Surrogate-model predictions for possibly hypothetical materials (not first-principles results):

[an ML model of a dielectric-dependent hybrid + spin-orbit coupling] β-Al₁.₂₅In₀.₂₅Ga₀.₅O₃/β-(AlₓGa₁₋ₓ)₂O₃ (x = 0.625) heterojunction on a (010) β-AlGaO₃ substrate (remark: this method failed a lab check): conduction-band edge of β-Al₁.₂₅Ga₀.₇₅O₃ above that of β-Al₁.₂₅In₀.₂₅Ga₀.₅O₃ = 0.65 eV
[an ML model of a dielectric-dependent hybrid + spin-orbit coupling] PbTiO₃/SrZrO₃ heterojunction on a (001) Sr₀.₅Pb₀.₅Zr₀.₂₅Ti₀.₇₅O₃ substrate (remark: this method failed a lab check): conduction-band edge of SrZrO₃ above that of PbTiO₃ = 2.02 eV
[an ML model of a dielectric-dependent hybrid + spin-orbit coupling] β-Al₁.₂₅In₀.₂₅Ga₀.₅O₃/β-(AlₓGa₁₋ₓ)₂O₃ (x = 0.375) heterojunction on a (001) β-Al₀.₅Ga₁.₅O₃ substrate (remark: this method failed a lab check): conduction-band edge of β-Al₀.₇₅Ga₁.₂₅O₃ above that of β-Al₁.₂₅In₀.₂₅Ga₀.₅O₃ = 0.00 eV
[an ML model of a dielectric-dependent hybrid + spin-orbit coupling] SrHfO₃/SrHfₓTi₁₋ₓO₃ (x = 0.5) heterojunction on a (001) BaSn₀.₅Ge₀.₅O₃ substrate (remark: this method failed a lab check): conduction-band edge of SrHf₀.₅Ti₀.₅O₃ above that of SrHfO₃ = -1.33 eV
[an ML model of a dielectric-dependent hybrid + spin-orbit coupling] KNbₓSb₁₋ₓO₃ (x = 0.5)/SrₓPb₁₋ₓHfO₃ (x = 0.5) heterojunction on a (001) SrZr₀.₅Sn₀.₅O₃ substrate (remark: this method failed a lab check): conduction-band edge of Sr₀.₅Pb₀.₅HfO₃ above that of KNb₀.₅Sb₀.₅O₃ = 1.14 eV
[an ML model of a dielectric-dependent hybrid + spin-orbit coupling] BaTi0.5Ge0.5O3/LaScO3 on PrScO3(001) (remark: this method failed a lab check): conduction-band edge of LaScO₃ above that of BaTi₀.₅Ge₀.₅O₃ = 2.01 eV
[an ML model of a dielectric-dependent hybrid + spin-orbit coupling] SrGeO3/NaTa0.5Sb0.5O3 on La0.5Y0.5Ga0.25Sc0.75O3(001) (remark: this method failed a lab check): conduction-band edge of NaTa₀.₅Sb₀.₅O₃ above that of SrGeO₃ = 2.14 eV
[an ML model of a dielectric-dependent hybrid + spin-orbit coupling] LaAlO₃/NaNbO₃ heterojunction on a (001) K₀.₅Ag₀.₅Ta₀.₇₅Sb₀.₂₅O₃ substrate (remark: this method failed a lab check): conduction-band edge of NaNbO₃ above that of LaAlO₃ = -2.01 eV
[an ML model of a dielectric-dependent hybrid + spin-orbit coupling] KTaO₃/LaAlₓY₁₋ₓO₃ (x = 0.5) heterojunction on a (001) LaSc₀.₂₅In₀.₇₅O₃ substrate (remark: this method failed a lab check): conduction-band edge of LaAl₀.₅Y₀.₅O₃ above that of KTaO₃ = 2.90 eV
[an ML model of a dielectric-dependent hybrid + spin-orbit coupling] LaAlₓLu₁₋ₓO₃ (x = 0.5)/BaₓSr₁₋ₓHfO₃ (x = 0.5) heterojunction on a (001) LaScO₃ substrate (remark: this method failed a lab check): conduction-band edge of Ba₀.₅Sr₀.₅HfO₃ above that of LaAl₀.₅Lu₀.₅O₃ = -1.14 eV
[an ML model of a dielectric-dependent hybrid + spin-orbit coupling] Sr0.5Pb0.5Sn0.75Ti0.25O3/CaZrO3 on KTaO3(001) (remark: this method failed a lab check): conduction-band edge of CaZrO₃ above that of Sr₀.₅Pb₀.₅Sn₀.₇₅Ti₀.₂₅O₃ = 1.15 eV
[an ML model of a dielectric-dependent hybrid + spin-orbit coupling] YInO₃/LaₓBi₁₋ₓScO₃ (x = 0.5) heterojunction on a (001) BaTiO₃ substrate (remark: this method failed a lab check): conduction-band edge of La₀.₅Bi₀.₅ScO₃ above that of YInO₃ = -0.40 eV